ML-r2SCAN+rVV10 gives a dilute Rh solute in Bi [R-3m] an enthalpy of dissolution of the solute from its elemental form of 1.2 eV.
ML-DFT-r2SCAN predicts that a dilute Cu solute in titanium [P63/mmc] has an enthalpy of dissolution of the solute from its elemental form of 0.4 eV.
ML-DFT-r2SCAN gives a dilute Ru solute in tin [I41/amd] an enthalpy of dissolution of the solute from its elemental form of 1.0 eV.
ML-DFT-r2SCAN gives a dilute Si solute in omega-hafnium an enthalpy of dissolution of the solute from its elemental form of -0.6 eV.
ML-DFT-r2SCAN gives a dilute Co solute in alpha-chromium an enthalpy of dissolution of the solute from its elemental form of 0.6 eV.
ML-DFT-r2SCAN gives a dilute Ga solute in beta-tungsten an enthalpy of dissolution of the solute from its elemental form of 0.5 eV.
ML-r2SCAN+rVV10 predicts that a dilute Ba solute in zinc [R-3m] has an enthalpy of dissolution of the solute from its elemental form of 2.1 eV.
ML-DFT-r2SCAN gives a dilute Si solute in molybdenum [P63/mmc] an enthalpy of dissolution of the solute from its elemental form of -0.6 eV.
ML-r2SCAN+rVV10 gives a dilute Mg solute in gallium [R-3m] an enthalpy of dissolution of the solute from its elemental form of 0.2 eV.
ML-DFT-r2SCAN gives a dilute Ba solute in calcium [Fm-3m] an enthalpy of dissolution of the solute from its elemental form of 0.6 eV.
ML-DFT-r2SCAN predicts that a dilute Al solute in Mg [Fm-3m] has an enthalpy of dissolution of the solute from its elemental form of -0.1 eV.
ML-DFT-r2SCAN predicts that a dilute Ca solute in niobium [Im-3m] has an enthalpy of dissolution of the solute from its elemental form of 2.3 eV.